Machine-learning estimates, not calculations

Crystal; Method; Remark; W_sep [J m-2]
cubic Co2MnGa(110)/cubic strontium titanate (100) interface; estimated r²SCAN+rVV10; this method failed a lab check: work of separation; 1.93
P6/mmm ScB2(11-20) on P4/nmm AgLaOS(001); estimated r²SCAN+rVV10; this method failed a lab check: work of separation; 2.33